Properties predicted by machine learning for real and hypothetical materials:

Calculations on Ag3Ca5 in I4/mcm, tetragonal with ML-r2SCAN+rVV10 yield a G of 13 GPa.
With ML-HSE06 with spin–orbit coupling, we obtain for In0.8125Ga0.1875As0.9375Sb0.0625/In0.25Al0.75As on GaAs(001) (remark: this method failed a lab check) a conduction band offset ΔEc (positive if lower in the first layer) of 0.8 eV.
With ML-r2SCAN+rVV10, we obtain for ScZr7Se14I3Br14 in C2/m, monoclinic a conduction-band effective mass of 3 m₀.
With ML-r2SCAN+rVV10, we obtain for CoRb5O2N in P4/mmm, tetragonal a ΔHf of -0.8 eV/atom.
With ML-r2SCAN, we obtain for amorphous Si0.76Al0.15Ti0.09O1.93 (remark: a learned potential made the glass) a static relative permittivity εr of 4.7.
With ML-r2SCAN, we obtain for Ca3BaGe2 (1 0 0) in P21/m, monoclinic a VBM depth below vacuum of 2.1 eV.
Calculations on LiGdCr2O8 in Cc with ML-r2SCAN yield a G of 26 GPa.
Calculations on a Sb dopant on an O site in Cu6Sc2SrO13 in P-3m1, trigonal (at the defect's most favorable μ limit) with ML-r2SCAN with HSE06 band edges (remark: further charges may be stable) yield an E_form (EF at midgap) of 5.7 eV.
With ML-r2SCAN with hybrid band edges, we obtain for amorphous Sc0.8Ho0.2O1.09N0.27 on GaN (remark: a learned potential made the glass; this method failed a lab check; 4f levels left out) a ΔEc (insulator relative to the semiconductor) of 1.3 eV.
With ML-r2SCAN+rVV10 with HSE06 band edges, we obtain for a hexagonal V2AlC (0001) contact to 4H SiC (11-20) (remark: this method failed a lab check) an n-SBH of 1.3 eV.
Calculations on Sc migration by the vacancy mechanism in ScZrRhZn in P4mm (path: the easiest) with ML-r2SCAN on a learned potential's paths yield a diffusion barrier of 1.0 eV.
With ML-r2SCAN+U, we obtain for a neutral Mn monovacancy in SnMnO3 in C2/c, monoclinic (in the manganese-rich limit) a defect formation energy of 4.2 eV.
With ML-r2SCAN, we obtain for ZrTaHoC in P63mc, hexagonal a G of 59 GPa.
With ML-r2SCAN, we obtain for BiAc3Se3 in R3c, rhombohedral a G of 29 GPa.
With ML-r2SCAN, we obtain for the Co3Cr/ZrO2 interface (remark: a learned potential made the glass; this method failed a lab check) a gate electrode EWF of 4.3 eV.
Calculations on FeTi3As2 (1 0 2) in Pmc21, orthorhombic with an ML model of the study of adsorption in HSE06+D4 (starting from r2SCAN's structures) yield an E_ads(O) from HSE06+D4 of -3.0 eV.